Task: estimate the ML-DFT-r2SCAN result for orthorhombic YAlN2 in Pna21.
Answer: high-frequency dielectric constant ε∞ (r2SCAN) 5.40

Q: What does ML-DFT-r2SCAN give for Ge3Mo3S5O10 in P1?
A: The ε∞ is 4.32.

Task: estimate the ML-HSE06, on the structure from r2SCAN+U result for tetragonal Fe2TaVS6 in P4mm.
Answer: high-frequency dielectric constant (HSE06) 9.1

Task: estimate the ML-DFT-r2SCAN result for orthorhombic MgCd2Po3 in Cmc21.
Answer: high-frequency dielectric constant ε∞ (r2SCAN) 8.3

Q: What does ML-DFT-r2SCAN give for SrLa5TaO11 in P21?
A: The high-frequency dielectric constant ε∞ (r2SCAN) is 4.20.

Q: What does ML-r2SCAN and r2SCAN+rVV10 give for InGaSn2S5 in Cmc21?
A: The ε∞ is 8.6.

Q: What does ML-r2SCANh give for monoclinic BiGa2AlO6 in C2/c?
A: The ε∞ is 3.84.

Q: What does ML-DFT-r2SCAN give for LaHfNbO5 in P21?
A: The high-frequency dielectric constant ε∞ (r2SCAN) is 6.18.